Estimates from a network trained on simulations for known or invented materials.

Formula	Space group	Method	Result
GaInTl2Na2Rb2Cl8	P-1, #2	ML-r²SCAN+rVV10	predicted Eg^dir (with SOC) 2.85 eV
PtAl4Ge5	Cmcm	ML-revTPSS	total magnetic moment per atom 0.000 μB per atom